Machine-learning estimates, not calculations

monoclinic HfO2, defect pair of a Li interstitial defect and a vanadium interstitial defect by ML-estimated HSE (remark: shallow levels aren't counted) -> (3+/2+) triple donor level above the valence band 3.01 eV
monoclinic ZrO2 (P21/c), Al on Zr's site next to interstitial Cu by ML-HSE (remark: shallow levels aren't counted) -> (+/0) donor level above the valence band 2.78 eV
zinc-blende GaAs (F-43m), Ni on Ga's site next to Si on As's site by surrogate HSE (remark: shallow levels aren't counted) -> (0/-) acceptor level above the valence band 0.1 eV
wurtzite AlN, As–Sn defect pair (AsN–SnAl) by surrogate HSE (remark: shallow levels aren't counted) -> (2+/+) double donor level above the valence band 0.59 eV
zinc-blende Si0.5Ge0.5 (F-43m, cubic), B–H defect pair (BSi–HSi), an ordered alloy by ML-predicted HSE (remark: shallow levels aren't counted) -> (2-/3-) triple acceptor level above the valence band 0.69 eV
beta-Si3N4, Al–Na defect pair (AlSi–NaSi) by surrogate HSE (remark: shallow levels aren't counted) -> (2-/3-) triple acceptor level above the valence band 2.61 eV
4H-SiC, Co–P defect pair (CoC–PC) by estimated HSE (remark: shallow levels aren't counted) -> (+/0) donor level above the valence band 1.51 eV
alpha-GaN, O–Ta defect pair (ON–TaGa) by ML-estimated HSE (remark: shallow levels aren't counted) -> (3+/2+) triple donor level above the valence band 1.74 eV
cubic Sc2O3 (Ia-3, cubic), Fe–S defect pair (FeSc–SO) by ML-HSE (remark: shallow levels aren't counted) -> (0/-) acceptor level above the valence band 3.23 eV
antiferrodistortive TiSrO3, Cd–Li defect pair (Cd_Ti–Li_i) by ML-HSE (remark: shallow levels aren't counted) -> (+/-) transition level above the valence band 0.76 eV
rutile SnO2 (P42/mnm), Hf on Sn's site next to La on Sn's site by estimated HSE (remark: shallow levels aren't counted) -> (+/0) donor level above the valence band 0.44 eV
diamond cubic Si, defect pair of substitutional Zn and a vanadium interstitial defect by ML-HSE (remark: shallow levels aren't counted) -> (+/0) donor level above the valence band 0.44 eV
theta-Al2O3, Cu–Hf defect pair (CuAl–HfAl) by ML-HSE (remark: shallow levels aren't counted) -> (0/-) acceptor level above the valence band 3.09 eV
BN (F-43m, cubic), Mg–Y defect pair (MgB–YB) by surrogate HSE (remark: shallow levels aren't counted) -> (2+/+) double donor level above the valence band 0.04 eV
sinoite (Si2N2O), N–Zn defect pair (NO–ZnSi) by estimated HSE (remark: shallow levels aren't counted) -> (2-/3-) triple acceptor level above the valence band 4.05 eV
molybdenite (MoS2) (P63/mmc, hexagonal), La–Se defect pair (LaMo–SeS) by ML-estimated HSE (remark: shallow levels aren't counted) -> (0/-) acceptor level above the valence band 0.32 eV
anatase TiO2, vacancy–Fe defect pair (v_Ti–Fe_i) by estimated HSE (remark: shallow levels aren't counted) -> (-/2-) double acceptor level above the valence band 2.35 eV
bixbyite In2O3, B–Cu defect pair (B_In–Cu_i) by surrogate HSE (remark: shallow levels aren't counted) -> (2+/+) double donor level above the valence band 1.65 eV
fluorite CeO2, substitutional Mn impurity at the Ce site neighboring an O vacancy defect by surrogate HSE (remark: shallow levels aren't counted) -> (4+/3+) transition level above the valence band 0.49 eV
rutile GeO2, Li–Sb defect pair (LiGe–SbGe) by surrogate HSE (remark: shallow levels aren't counted) -> (0/-) acceptor level above the valence band 1.07 eV
zircon (ZrSiO4), P–Sr defect pair (PO–SrSi) by surrogate HSE (remark: shallow levels aren't counted) -> (-/2-) double acceptor level above the valence band 4.17 eV
zinc-blende ZnS (F-43m), vacancy of Zn next to interstitial F by surrogate HSE (remark: shallow levels aren't counted) -> (-/2-) double acceptor level above the valence band 1.71 eV
InGaZnO4 (P2/m), Sn on Zn's site next to interstitial Cr, an ordered alloy by surrogate HSE (remark: shallow levels aren't counted) -> (3+/2+) triple donor level above the valence band 1.87 eV
α-quartz SiO2, Sb–vacancy defect pair (SbSi–VSi) by ML-predicted HSE (remark: shallow levels aren't counted) -> (3-/5-) transition level above the valence band 7.19 eV